| Compound | Symmetry | Theory | Poisson ratio |
|---|---|---|---|
| NaSb2Te2 | Immm | ML-r2SCAN | 0.300 |